- rhombohedral AgScTe₂ in R3m: ML-r²SCAN and r²SCAN+rVV10 static permittivity 17.8
- Cr12TcO20 in I23: ML-r²SCAN static permittivity 12.5
- Pb2CuI7 in P-1: ML-r²SCAN and r²SCAN+rVV10 static permittivity 23.6
- trigonal YCoSO₆ in P3̄1c: ML-r²SCAN+U static permittivity 12.1
- AsCu2O4 in C2/c: ML-r²SCAN and HSE06 static permittivity 10.8
- monoclinic Ag₂MgSnO₄ in C2/m: ML-r²SCAN static permittivity 8.8
- LaYScAlO6 in P42/n: ML-r²SCAN0 static permittivity 21.6
- orthorhombic Ba₂GeS₄ in Ama2: ML-r²SCAN and r²SCAN+rVV10 static permittivity 11.0